Machine-learning estimates, not calculations

At the ML-r²SCAN+rVV10 level, cubic MgAl2O4(100) with a tetragonal AlInAs2(112) [zincblende (110)] overlayer shows a work of separation of 1.91 J/m².
At the ML-r²SCAN+rVV10 level, cubic TiW(111) [bcc (111)] with a hexagonal AlB2(0001) overlayer shows a work of separation of 4.38 J/m².
At the ML-r²SCAN+rVV10 level, fluorite ThO2(111) with a tetragonal K2PtCl4(100) overlayer shows a work of separation of 0.28 J/m².
According to ML-r²SCAN+rVV10, R-3 ZnSnF6(01-12) on Pbca HfO2(010) has a work of separation of 1.83 J/m².